Within ML-DFT (r2SCAN), monoclinic Gd2Ge4O11 (C2/c) is found to have a vibrational free energy F_vib at T = 298 K of 45 meV atom⁻¹.
Sr2ScTe3 (C2/m) was studied in ML-hybrid DFT (HSE06), where its predicted E_g^SOC equals 0.1 eV.
Within ML-DFT (r2SCAN), SmPt4Al6 (P-6m2) is found to have a real dielectric function ε_1(633 nm) of -7.
glassy silver-carbon-hydrogen (80 at.% Ag, 12 at.% C and 8 at.% H, 2.347 g/cm3) was studied in ML-r2SCAN+rVV10 (remark: a learned potential made the glass; the potential biases the coordination), where its mean coordination equals 6.
Within ML-r2SCAN+rVV10, orthorhombic CaSiBi (Cmcm) is found to have a R at the reflectance dip of 44 %.
Within ML-r2SCAN+rVV10, triclinic CaY2HfH2O7 (P1) is found to have a c-axis electron effective mass of 1.1 m0.
Within ML-r2SCAN+U shifted to the HSE06 gap, orthorhombic Rb3MoF8 (Cmc21) is found to have a birefringence Δn at 589 nm of 0.022.
Ca5MgAl4 (P4/mmm) was studied in ML-DFT (r2SCAN), where its average interband dielectric loss factor ε″ over the 800–2500 nm band equals 18.